# A fitted model's guesses for possibly hypothetical materials (not first-principles results)

When the interface of In0.4375Ga0.5625As0.875P0.125 with AlP, strained to GaAs (001) is calculated with ML-HSE06+SOC (remark: this method failed a lab check), the hole barrier from the first layer into the second is 1.00 eV.
When the interface of In0.6875Al0.3125As0.6875P0.3125 with ZnTe, strained to InP (110) is calculated with ML-HSE06+SOC (remark: this method failed a lab check), the hole barrier from the first layer into the second is -0.33 eV.
When the interface of InAs with In0.125Al0.875As, strained to InP (001) is calculated with ML-HSE06+SOC (remark: this method failed a lab check), the hole barrier from the first layer into the second is 0.48 eV.
When the interface of Si with Si0.0625Ge0.9375, strained to Ge (110) is calculated with ML-HSE06+SOC (remark: this method failed a lab check), the hole barrier from the first layer into the second is -0.53 eV.
When In0.6875Ga0.3125As/CdS on GaAs(001) is calculated with ML-HSE06+SOC (remark: this method failed a lab check), the hole barrier from the first layer into the second is 1.54 eV.
When the interface of InAs with In0.8125Al0.1875As, strained to GaSb (001) is calculated with ML-HSE06+SOC (remark: this method failed a lab check), the hole barrier from the first layer into the second is 0.04 eV.
We ran ML-HSE06+SOC on In0.75Al0.25As/In0.5Al0.5As on InP(001) (remark: this method failed a lab check) and found that its hole barrier from the first layer into the second is 0.21 eV.
When GaAs0.125Sb0.875/GaAs0.0625Sb0.9375 on InAs(110) is calculated with ML-HSE06+SOC (remark: this method failed a lab check), the hole barrier from the first layer into the second is -0.02 eV.
When the interface of MgS0.375Te0.625 with CdS0.75Te0.25, strained to GaSb (001) is calculated with ML-HSE06+SOC (remark: this method failed a lab check), the hole barrier from the first layer into the second is 0.00 eV.
We ran ML-HSE06+SOC on the interface of GaAs0.5Sb0.5 with InAs0.1875P0.8125, strained to In0.6875Ga0.3125As (001) (remark: this method failed a lab check) and found that its hole barrier from the first layer into the second is 0.69 eV.
When InAs0.9375P0.0625/In0.3125Al0.25Ga0.4375As0.125Sb0.875 on GaAs0.5625Sb0.4375(001) is calculated with ML-HSE06+SOC (remark: this method failed a lab check), the hole barrier from the first layer into the second is -0.66 eV.
We ran ML-HSE06+SOC on InAs/In0.625Ga0.375As on Ge(110) (remark: this method failed a lab check) and found that its hole barrier from the first layer into the second is 0.15 eV.
We ran ML-HSE06+SOC on In0.625Ga0.375As0.1875P0.8125/GaAs0.875Sb0.125 on GaAs(001) (remark: this method failed a lab check) and found that its hole barrier from the first layer into the second is -0.48 eV.
When InP/In0.4375Al0.5625As on In0.5Al0.5As(110) is calculated with ML-HSE06+SOC (remark: this method failed a lab check), the hole barrier from the first layer into the second is -0.14 eV.
We ran ML-HSE06+SOC on the interface of InAs0.4375P0.5625 with AlAs, strained to Si (001) (remark: this method failed a lab check) and found that its hole barrier from the first layer into the second is 0.57 eV.
We ran ML-HSE06+SOC on InAs0.9375Sb0.0625/In0.6875Ga0.3125As0.4375Sb0.5625 on AlAs0.66Sb0.34(110) (remark: this method failed a lab check) and found that its hole barrier from the first layer into the second is -0.46 eV.